Machine-learning estimates, not calculations

4H-SiC [P63mc], vanadium (V, which isn't a vacancy) on Si's site next to vanadium (V, which isn't a vacancy) on Si's site; ML-predicted DFT-HSE06 (remark: shallow levels aren't counted); (−/2−) level relative to the valence band maximum 2.59 eV
diamond cubic Si, nearest-neighbour configuration of Ti occupying one Si site and one Cu atom in an interstitial position; ML-HSE06 (remark: shallow levels aren't counted); thermodynamic +1/0 level above the valence band 1.01 eV
β-Ga2O3 [C2/m], Li at a Ga site paired with Sc substituting for Ga; estimated HSE06 (remark: shallow levels aren't counted); transition level above valence band (-1/-2) 1.64 eV
tetragonal SrTiO3, extra, interstitial Be atom beside C at a Ti site; ML-estimated HSE06 (remark: shallow levels aren't counted); +2/0 ionization level above the VBM 3.23 eV
alpha-quartz SiO₂, vanadium in an interstitial position paired with F in an interstitial position; ML-predicted DFT-HSE06 (remark: shallow levels aren't counted); E(+/0) - E_VBM 4.48 eV
bixbyite Sc2O3, Be_Sc-Cl_O pair; ML-HSE06 (remark: shallow levels aren't counted); transition level above valence band (-1/-2) 5.61 eV
alpha-Al2O3 [R-3c], C on O's site next to Cu on Al's site; estimated HSE06 (remark: shallow levels aren't counted); transition level for -3/-4 relative to the VBM 5.64 eV
wurtzite AlN, Fe_Al-Hf_Al complex; surrogate HSE06 (remark: shallow levels aren't counted); transition level above valence band (+1/0) 2.62 eV
c-BN, W_B substitutional defect and the Ta_B substitutional defect side by side; ML-predicted HSE06 (remark: shallow levels aren't counted); location of ε(+4/+3) above the valence band edge 1.41 eV
quartz-type GeO2, Cl on O's site next to Ta on Ge's site; surrogate HSE06 (remark: shallow levels aren't counted); transition level above valence band (+1/0) 4.96 eV
monoclinic ZrO2, Hf_Zr-S_O complex; surrogate HSE06 (remark: shallow levels aren't counted); +4/+2 ionization level above the VBM 1.41 eV
rutile SnO2, Al at a site normally held by Sn as a nearest neighbour of the Li_Sn substitutional defect; ML-predicted HSE06 (remark: shallow levels aren't counted); transition level for 0/-1 relative to the VBM 1.21 eV
diamond, interstitial C next to interstitial Cr; ML-estimated HSE06 (remark: shallow levels aren't counted); location of ε(+1/0) above the valence band edge 2.64 eV
zinc-blende GaAs [F-43m], As_Ga-Li_i complex; ML-estimated HSE06 (remark: shallow levels aren't counted); +3/+2 level relative to the VBM 0.08 eV
Hf0.5Zr0.5O2 in hafnia's polar orthorhombic form, with Hf and Zr in alternate (001) planes, Ba on Zr's site next to C on O's site; ML-predicted HSE06 (remark: shallow levels aren't counted); position of the +2/0 level above the VBM 3.22 eV
rutile (TiO2), F on O's site next to Fe on Ti's site; surrogate HSE06 (remark: shallow levels aren't counted); transition level above valence band (+3/+2) 0.18 eV